Properties predicted by machine learning for materials that may not exist (not first-principles results)

(101)-oriented CuAl2-type FeSn$_{2}$ surface
functional: ML-r²SCAN
F adsorption energy (r2SCAN): -0.6 eV

(132)-oriented Pt$_{4}$Cu$_{5}$Zn surface (space group P4/m, tetragonal)
functional: an ML model of the study of adsorption in HSE06+D4 (starting from r2SCAN's structures)
H* adsorption energy ΔE$_{ads}$ (hybrid DFT, HSE06+D4): -0.8 eV

Hf2IrPt5 (space group Pbam), (010) surface
functional: ML-RPBE
RPBE adsorption energy of Cl: -1.4 eV

(110)-oriented Mn surface (space group Im$\bar{3}$m, cubic)
functional: ML-r²SCAN
F adsorption energy (r2SCAN): -1.6 eV

(310)-oriented TaPt$_{3}$ surface (space group Pm$\bar{3}$m, cubic)
functional: ML-r²SCAN
O adsorption energy (r2SCAN): -1.4 eV

(021)-oriented Sc$_{5}$In surface (space group Cmcm, orthorhombic)
functional: ML-r²SCAN
NH$_{3}$ adsorption energy using the regularized-restored SCAN (r²SCAN) functional: -1.3 eV

GdRhAu (space group Pnma), (210) surface
functional: an ML model of the study of adsorption in HSE06+D4 (starting from r2SCAN's structures)
O* adsorption energy ΔE$_{ads}$ (hybrid DFT, HSE06+D4): -0.8 eV

MgPdCuSi (space group R-3m), (0001) surface
functional: ML-RPBE
ΔE$_{ads}$(OH) at the RPBE level: -1.1 eV

(012)-oriented AgSO$_{3}$F surface (space group P2$_{1}$, monoclinic)
functional: ML-r²SCAN
C adsorption energy (r2SCAN): 4.8 eV

(011)-oriented TiFe$_{2}$Si$_{6}$ surface (space group C222, orthorhombic)
functional: an ML model of the study of adsorption in HSE06+D4 (starting from r2SCAN's structures)
OH adsorption energy (HSE06+D4): -1.2 eV

(10$\bar{1}$2)-oriented La$_{5}$RhSe$_{4}$ surface (space group P$\bar{3}$m1, trigonal)
functional: ML-BEEF-vdW, on RPBE's structures
O adsorption energy (BEEF-vdW): -2.2 eV

(001)-oriented CaGdNb$_{3}$Ni$_{3}$ surface (space group Pmma, orthorhombic)
functional: ML-BEEF-vdW, on RPBE's structures
O adsorption energy (BEEF-vdW): -2.2 eV

(111)-oriented LaAg$_{7}$Pt$_{56}$ surface (space group Fm$\bar{3}$m, cubic)
functional: ML-r²SCAN
C adsorption energy (r2SCAN): 2.1 eV

(110)-oriented Mg$_{2}$Ti$_{2}$Cu$_{2}$O surface (space group I4/mmm, tetragonal)
functional: an ML model of the study of adsorption in HSE06+D4 (starting from r2SCAN's structures)
H* adsorption energy ΔE$_{ads}$ (hybrid DFT, HSE06+D4): -1.0 eV

(011)-oriented Sr$_{2}$Hf$_{2}$Ti$_{4}$Al$_{49}$Cu surface (space group P1, triclinic)
functional: an ML model of the study of adsorption in HSE06 (starting from r2SCAN's structures)
CH$_{3}$ adsorption energy (HSE06): 0.2 eV

(10$\bar{1}$0)-oriented Sm$_{3}$GeCo$_{2}$ surface (space group P6$_{3}$/mmc, hexagonal)
functional: an ML model of the study of adsorption in HSE06+D4 (starting from r2SCAN's structures)
N* adsorption energy ΔE$_{ads}$ (hybrid DFT, HSE06+D4): -1.8 eV